Approximate values: calculated results with some random noise added.

Within the approximate r2SCAN+rVV10 with HSE06 band edges approximation, the φBp for MoSSe monolayer (Se side down) supported on nickel disilicide (111) (remark: this method failed a lab check: a barrier's change between two contacts, against spectra) takes the value 1.0 eV.
Density functional theory with approximate PBE0 puts the binding energy ((N(O)–Va(O))^•• from N(O)^× + Va(O)^••, isolated defects minus complex) for the N(O)-Va(O) complex in beta-gallium(III) oxide (C2/m) at about -0.2 eV.
For the monoclinic alumina(100)/tetragonal manganese dioxide (100) heterojunction, we find the approximate r2SCAN+rVV10 with HSE06 band edges valence band step from MnO2 to Al2O3 to be about 0.27 eV.
Note on the In–vacancy pair moving on the Ge sublattice in rutile germania (net charge -5) (remark: The guest and the vacancy have formal charges of one sign, so they may repel, and be kept together only by the definition): highest saddle-point energy for solute jumps with approximate HSE is 2.22 eV.
